Values estimated by a neural network for real and hypothetical materials:

At the ML-DFT-r2SCAN level, amorphous La39Sc31Si30 oxide (remark: a learned potential made the glass) shows an energy of formation (E<sub>form</sub>) of -3.47 eV atom⁻¹.
At the ML-DFT-r2SCAN level, a-SiLaAlO<sub>x</sub> (Si:La:Al = 63:32:5) (remark: a learned potential made the glass) shows an energy of formation (E<sub>form</sub>) of -3.20 eV atom⁻¹.